# Values estimated by a neural network for possibly hypothetical materials (not first-principles results)

Calculations on the (11-20) surface of Fe2O3 (space group P61, no. 169) with ML-r2SCAN meta-GGA yield an ionization potential of 6.36 eV.